Estimated by a model fitted to DFT

When the Li-Lu pair (Li$_\text{Ga}$–Lu$_\text{Ga}$) in hexagonal gallium nitride is calculated with ML-predicted HSE06, the binding energy (positive if they attract) (Li_Ga(-2) + Lu_Ga(0) → Li_Ga–Lu_Ga(-2)) is 0.16 eV.